Machine-learning estimates for real and hypothetical materials (not calculations)

1. amorphous Si–Ti–O–N (28.2 at.% Si, 6.2 at.% Ti, 59 at.% O and 6.6 at.% N): ML-r2SCAN with HSE06's shift (remark: a learned potential made the glass; this method failed a lab check) predicted Eg (Tauc) 4.29 eV